Estimated by a model fitted to DFT

ferroelectric orthorhombic hafnium oxide, complex of copper at the hafnium position and scandium at the hafnium position / ML-estimated DFT-HSE06 / binding energy (positive if they attract) (Cu_Hf(0) + Sc_Hf(0) → Cu_Hf–Sc_Hf(0)) 0.93 eV
quartz (silica) (P3221), complex of niobium at the silicon position and a lithium interstitial defect / surrogate DFT-HSE06 / binding energy (positive if they attract) (Nb_Si(0) + Li_i(-1) → Nb_Si–Li_i(-1)) 1.92 eV
aluminum nitride, complex of oxygen at the nitrogen position and selenium at the nitrogen position / ML-DFT-HSE06 / binding energy (positive if they attract) (O_N(-1) + Se_N(+1) → O_N–Se_N(0)) 1.28 eV
2H-molybdenum disulfide, complex of potassium at the molybdenum position and strontium at the molybdenum position / ML-predicted DFT-HSE06 / binding energy (positive if they attract) (between neutral defects) 2.1 eV
sinoite (disilicon dinitride oxide), complex of barium at the silicon position and tin at the silicon position / ML-predicted DFT-HSE06 / binding energy (positive if they attract) (Ba_Si(-1) + Sn_Si(0) → Ba_Si–Sn_Si(-1)) 0.42 eV
gallium nitride, complex of lithium at the gallium position and a native nitrogen interstitial / ML-DFT-HSE06 / binding energy (positive if they attract) (between neutral defects) 4.07 eV
zinc oxide, complex of tin at the zinc position and a vanadium interstitial defect / ML-predicted DFT-HSE06 / binding energy (positive if they attract) (Fermi level at mid-gap) -1.56 eV
β-gallium oxide (C2/m), complex of magnesium at the gallium position and a copper interstitial defect / ML-estimated DFT-HSE06 / binding energy (positive if they attract) (Mg_Ga(-1) + Cu_i(+1) → Mg_Ga–Cu_i(0)) 0.67 eV
2H-tungsten diselenide (P63/mmc), complex of fluorine at the selenium position and a fluorine interstitial defect / estimated DFT-HSE06 / binding energy (positive if they attract) (F_Se(+1) + F_i(-1) → F_Se–F_i(0)) 1.13 eV
zinc-blende ZnS (F-43m), complex of phosphorus at the sulfur position and a lithium interstitial defect / ML-DFT-HSE06 / binding energy (positive if they attract) (between neutral defects) 3.37 eV
HfSiO4 (I41/amd), Ni on Si's site next to Zn on Si's site / ML-estimated DFT-HSE06 / binding energy (positive if they attract) (between neutral defects) 0.85 eV
IGZO (P2/m), complex of antimony at the indium position and yttrium at the gallium position, compositionally ordered alloy / ML-predicted DFT-HSE06 / binding energy (positive if they attract) (Fermi level at the conduction band's bottom) 0.08 eV